Likewise, PO (phosphorus monoxide) possesses an ML-estimated C11 of 24.0 GPa.